| formula | space group | system | theory | remark | result |
|---|---|---|---|---|---|
| Si₃As₂Se₃ | No. 1 | aluminum at the silicon position | ML-r²SCAN+rVV10 with HSE06 band edges | further charges may be stable | transition level below conduction band (0/-1) 1.60 eV |
| BaAg₃Ga₂ | No. 12 | - | ML-r²SCAN | - | reflectance (650 nm) 66.0 % |
| KCrGeS4 | P21 | - | ML-r²SCAN+rVV10 | - | magnetic moment 0.000 μB/atom |
| TaORh₂ | No. 123 | - | ML-r²SCAN | - | reflectance (633 nm) 52.6 % |
| film of TiAl₃(001) on Cu₂CdSnS₄(001) | - | - | ML-r²SCAN+rVV10 with HSE06 band edges | this method failed a lab check | hole barrier 0.73 eV |
| Y₄BiTe₃ | No. 65 | - | ML-r²SCAN | - | reflectance (650 nm) 20.7 % |
| Sr₂NpO₄ | No. 55 | - | ML-r²SCAN | - | distance to the next valence band of its spin 0.002 eV |
| CaFeRh₄Ga₂ | No. 123 | - | ML-r²SCAN | - | spin polarisation of current 50 % |